formula, space group, functional, estimated bandgap [eV]
OsAgRbCl6, P1, ML-DFT-HSE06, 1.48